Estimates, from a fitted model

For each compound: ML-estimated thermal conductivity κ [W/(m K)]; ML-estimated Debye temperature Θ_D [K]
EuSe3, 2.49 190
Sn0.81Si0.09Ge0.84Se, 0.86 200
AuBa4LiO8, 1.24 290
Al3Cu3Se5S, 1.89 290
Cu0.8Sb0.2, 43.2 270